Every entry in this file is a machine-learned estimate of what the listed functional would return, not a calculated or measured result. Some random noise has been added.

Modelling the TiN (001)/CrB-type VB (101) junction incorporating 1.2e15 chlorine atoms per square centimetre (remark: not checked against measurements) with ML-predicted r²SCAN, one finds that the relaxed interfacial work of separation is about 0.8 J/m^2.
For a pair made of a Pd-for-Si substitution and Pd in an interstitial position in zircon-type HfSiO$_{4}$, ML-predicted HSE gives the binding energy E$_{b}$ (neutral defects, energy released on pairing) as about 6.4 eV.
Method: ML-predicted HSE; property: overall binding energy; structure: a vacancy decorated with one Sn and one Be on adjacent substitutional sites in α-Ge (remark: all defects neutral); value: 1.19 eV.
We report the ML-predicted HSE binding energy (positive if they attract) (between neutral defects) for a defect pair of interstitial ruthenium and a substitutional chlorine impurity at the oxygen site (Ru<sub>i</sub>–Cl<sub>O</sub>) in corundum (Al<sub>2</sub>O<sub>3</sub>) as -1.5 eV.
Property: complex binding energy (isolated defects minus complex) for neutral pair from neutral constituents; system: a nitrogen substitutional paired with a carbon interstitial defect in diamond cubic Si; ML-predicted HSE value: 2.91 eV.
Based on ML-predicted r²SCAN, the segregation energy per dopant atom for substitutional beryllium on the Si site at the interface of Mg on Si (110) (remark: an idealized interface) is estimated at about -1.14 eV.
The pair binding energy (neutral pair from neutral constituents, positive if bound) that ML-predicted HSE assigns to the Se(As)-Ru(i) complex in cubic boron monoarsenide (F-43m) is 0.8 eV.
Q: What is the ML-predicted r²SCAN interfacial work of separation (both surfaces relaxed, impurity retained by the one that binds it more strongly) for Ru (0001) deposited over carbon at an areal density of 10.7 nm^-2 on GeO2 (0001) (quartz type) (remark: not checked against measurements)? A: about 0.0 J/m^2.
In the case of Br on O's site next to Ru on Sc's site in cubic Sc2O3 (Ia-3), the binding energy (positive if they attract) (between neutral defects) from ML-predicted HSE is 1.1 eV.
Method: ML-predicted HSE; property: association energy (positive = bound) for neutral defects; structure: a barium–molybdenum defect pair (Ba_In–Mo_i) in CuAu-I ordered InGaAs2 (ordered mixed crystal); value: 1.4 eV.
The short answer is that the ML-predicted r²SCAN+rVV10 work of separation (relaxed, with the impurity staying on whichever surface gives the lower energy) for Be (0001) in contact with rhombohedral MoB2-type MoB2 (10-14) across an interface containing 5.7e14 atoms/cm² of chlorine (remark: this method has passed no lab check, and failed one on pairs that react) is 0.1 J/m^2.
